Calculated results with some random noise added

Within approximate HSE06, the Cu interstitial immediately neighbouring Sr on the Hf sublattice in monoclinic HfO2 (P21/c) (remark: the host may rearrange around Sr_Hf–Cu_i(-3)) is found to have a pair binding energy at total charge -3 of -0.14 eV.
The Cl_O substitutional defect and interstitial F on neighbouring sites in monoclinic ZrO2 was studied in approximate HSE06 (remark: the host may rearrange around F_i(0); F_i can rearrange into a lower defect), where its binding energy (positive if they attract) (between neutral defects) equals 4.8 eV.
Within approximate HSE06, a complex of P at a Te site and a missing Te atom in zinc-blende CdTe is found to have a neutral complex dissociation energy of 1.85 eV.
One H atom in an interstitial position as a nearest neighbour of Si substituting for Al in α-Al2O3 was studied in approximate HSE06, where its binding energy of the complex formed via Si_Al(+1) + H_i(-1) → Si_Al–H_i(0) equals -0.29 eV.
Cadmium replacing a gallium atom next to zinc substituting for gallium in zinc-blende GaP was studied in approximate HSE06, where its binding energy (attraction positive) for Cd_Ga(-1) + Zn_Ga(-1) + h⁺ → Cd_Ga–Zn_Ga(-1) equals 0.35 eV.
The Ta_Mo-V_S pair in bulk 2H-MoS2 was studied in approximate HSE06, where its charge-conserving binding energy for Ta_Mo(-1) + v_S(0) → Ta_Mo–v_S(-1) equals 0.21 eV.
Silicon at a carbon site beside gallium on the silicon site in 4H-SiC was studied in approximate HSE06 (remark: Ga_Si–Si_C(+1) can rearrange into a lower defect; Ga_Si–Si_C can rearrange into a lower defect), where its binding energy (positive if they attract) (Ga_Si(0) + Si_C(+1) → Ga_Si–Si_C(+1)) equals 1.25 eV.
Within approximate HSE06, the first-neighbour pair formed by substitutional Li on the Al site and one B atom in place of a host Al atom in wurtzite AlN is found to have a defect-pair binding energy for B_Al(0) + Li_Al(-1) → B_Al–Li_Al(-1) of 0.41 eV.
Ge on Si's site next to Se on Si's site in silicon was studied in approximate HSE06, where its binding energy for all-neutral constituents equals -0.11 eV.
An empty O lattice site with the Na-on-Zn substitution as its nearest neighbour in wurtzite ZnO (P63mc) was studied in approximate HSE06 (remark: a level of Na_Zn may be missing), where its binding energy evaluated at mid-gap equals 1.39 eV.
The C_B-O_N pair in cubic BN was studied in approximate HSE06, where its complex binding energy for total charge +1 equals 1.54 eV.
A single H interstitial and H at an interstitial site side by side in fluorite CaF2 was studied in approximate HSE06, where its binding energy (positive if they attract) (between neutral defects) equals 4.85 eV.
A hydrogen interstitial beside gallium on the germanium site in Ge-I was studied in approximate HSE06, where its neutral complex dissociation energy equals 1.58 eV.
Within approximate HSE06, As on N's site next to In on Ga's site in wurtzite GaN (P63mc) is found to have a binding energy (positive if they attract) (As_N(0) + In_Ga(0) → As_N–In_Ga(0)) of -0.49 eV.
Within approximate HSE06, a Si_Y substitution beside Ge replacing an Y atom in C-type Y2O3 (remark: the host may rearrange around Ge_Y–Si_Y(+4)) is found to have an energy lowering upon pairing, Ge_Y(+1) + Si_Y(+2) + h⁺ → Ge_Y–Si_Y(+4) of 0.42 eV.
Within approximate HSE06, a complex of Li replacing a Zn atom and a H interstitial in InGaZnO4 (P2/m) (an ordered alloy) is found to have a complex binding energy with E_F at the conduction band's bottom of 0.53 eV.
Within approximate HSE06, the first-neighbour pair formed by the Sc vacancy and the V_O defect in cubic Sc2O3 (Ia-3) is found to have an equilibrium binding energy at mid-gap of 2.69 eV.
A complex of germanium in place of one silicon atom and a missing silicon atom in β-Si3N4 was studied in approximate HSE06 (remark: Ge_Si–v_Si can rearrange into a lower defect; v_Si can rearrange into a lower defect), where its stabilization energy of the pair in Ge_Si(0) + v_Si(-2) → Ge_Si–v_Si(-2) equals 0.08 eV.
Within approximate HSE06, the P_Ge-P_Ge pair in zinc-blende SiGe (F-43m) (an ordered alloy) (remark: P_Ge–P_Ge(0) can rearrange into a lower defect; P_Ge–P_Ge can rearrange into a lower defect) is found to have a binding energy (positive if they attract) (Fermi level at the conduction band's bottom) of -0.08 eV.
Within approximate HSE06, O on As's site next to Zn on Ga's site in zinc-blende GaAs is found to have a binding energy for all-neutral constituents of 2.24 eV.
A Sc_Hf substitution paired with an Y_Hf substitution in HfZrO4 (Pc) (an ordered alloy) was studied in approximate HSE06, where its binding energy (positive if they attract) (Fermi level at the conduction band's bottom) equals 0.02 eV.
Within approximate HSE06, a nearest-neighbor pair of Cl in place of one Se atom and Cl in place of one Se atom in zinc-blende ZnSe (remark: the host may rearrange around Cl_Se–Cl_Se(0)) is found to have a binding energy at E_F = the conduction band's bottom of 0.3 eV.
Within approximate HSE06, Se in place of one P atom beside Be in place of one In atom in zinc-blende InP (F-43m) is found to have a neutral binding energy of 1.42 eV.
A nearest-neighbor pair of an extra, interstitial O atom and W in place of one In atom in bixbyite In2O3 was studied in approximate HSE06, where its binding energy associated with W_In(+3) + O_i(-2) → W_In–O_i(+1) equals 3.32 eV.